Neural-network predictions for real and hypothetical materials (not calculations).

ML-r2SCAN+rVV10 run on iridium(001) on top of litharge-structured tin monoxide (001) (remark: this method failed a lab check) finished: work of separation = 2.65 J/m²
ML-r2SCAN+rVV10 run on CuZn(110) on top of rutile-structured zinc fluoride (100) (remark: this method failed a lab check) finished: work of separation = 0.55 J/m²
ML-r2SCAN+rVV10 run on Ru(0001) on Sn-ended Zr2SnC(0001) (211 MAX structure) (remark: this method failed a lab check) finished: work of separation = 3.65 J/m²
ML-r2SCAN+rVV10 run on titanium aluminide (101) on top of MnP-structured nickel germanide (210) (remark: this method failed a lab check) finished: work of separation = 2.91 J/m²
ML-r2SCAN+rVV10 run on Ni(111) on Pd2Si(11−21) (Fe2P structure) (remark: this method failed a lab check) finished: work of separation = 3.62 J/m²
ML-r2SCAN+rVV10 run on aluminum(001) on top of C-terminated tungsten carbide-structured tungsten carbide (0001) (remark: this method failed a lab check) finished: work of separation = 5.32 J/m²
ML-r2SCAN+rVV10 run on Sb(0001) on MgGa2O4(001) (spinel structure) (remark: this method failed a lab check) finished: work of separation = 0.36 J/m²
ML-r2SCAN+rVV10 run on aluminum(111) on top of orthorhombic perovskite-structured lanthanum scandate (100) (remark: this method failed a lab check) finished: work of separation = 1.28 J/m²
ML-r2SCAN+rVV10 run on lithium(110) on top of Ti-terminated 312 MAX-structured titanium aluminum carbide 312 (0001) (remark: this method failed a lab check) finished: work of separation = 2.08 J/m²
ML-r2SCAN+rVV10 run on Rh(111) on Co-ended CoSi(111) (FeSi structure) (remark: this method failed a lab check) finished: work of separation = 4.32 J/m²
ML-r2SCAN+rVV10 run on titanium nitride (001) on top of TiSi-terminated Mn5Si3-structured pentatitanium trisilicide (10−11) (remark: this method failed a lab check) finished: work of separation = 2.00 J/m²
ML-r2SCAN+rVV10 run on indium(101) on top of rutile-structured tin dioxide (101) (remark: this method failed a lab check) finished: work of separation = 1.40 J/m²
ML-r2SCAN+rVV10 run on V(110) on MoB(110) (α-MoB structure) (remark: this method failed a lab check) finished: work of separation = 5.09 J/m²
ML-r2SCAN+rVV10 run on rhodium(111) on top of B-terminated aluminium diboride-structured niobium diboride (0001) (remark: this method failed a lab check) finished: work of separation = 4.72 J/m²
ML-r2SCAN+rVV10 run on aluminum(111) on top of rock salt-structured hafnium carbide (110) (remark: this method failed a lab check) finished: work of separation = 3.82 J/m²
ML-r2SCAN+rVV10 run on tungsten(110) on top of antifluorite-structured lithium oxide (111) (remark: this method failed a lab check) finished: work of separation = 0.64 J/m²
ML-r2SCAN+rVV10 run on tungsten(110) on top of SrO-terminated cubic perovskite-structured strontium titanate (001) (remark: this method failed a lab check) finished: work of separation = 1.15 J/m²
ML-r2SCAN+rVV10 run on tungsten(110) on top of thortveitite-structured scandium disilicate (111) (remark: this method failed a lab check) finished: work of separation = 1.58 J/m²
ML-r2SCAN+rVV10 run on vanadium(110) on top of B-terminated aluminium diboride-structured zirconium diboride (0001) (remark: this method failed a lab check) finished: work of separation = 6.59 J/m²
ML-r2SCAN+rVV10 run on sodium(110) on top of Fe2P-structured palladium silicide (0001) (remark: this method failed a lab check) finished: work of separation = 1.52 J/m²
ML-r2SCAN+rVV10 run on indium(101) on top of rutile-structured iridium oxide (100) (remark: this method failed a lab check) finished: work of separation = 2.54 J/m²
ML-r2SCAN+rVV10 run on cadmium(0001) on top of rock salt-structured niobium carbide (001) (remark: this method failed a lab check) finished: work of separation = 1.09 J/m²
ML-r2SCAN+rVV10 run on CuZn(110) on top of zirconia(101) (tetragonal zirconia type) (remark: this method failed a lab check) finished: work of separation = 0.77 J/m²
ML-r2SCAN+rVV10 run on iridium(001) on top of TiSi-terminated Mn5Si3-structured pentatitanium trisilicide (0001) (remark: this method failed a lab check) finished: work of separation = 5.55 J/m²